Calculated results with some random noise added

wurtzite AlN (space group P63mc), S on N's site next to Si on Al's site | approximate HSE06 | pair binding energy (neutral defects, positive = bound) 1.84 eV
alpha-quartz SiO2 (space group P3221), S on O's site next to Sn on Si's site | approximate HSE06 (remark: S_O–Sn_Si(+3) may not be converged; S_O(+2) may not be converged; the host may rearrange around S_O(+2)) | pair binding energy (S_O (q = +2) + Sn_Si (q = 0) + h⁺ ⇌ (S_O-Sn_Si) (q = +3), positive = bound) 2.7 eV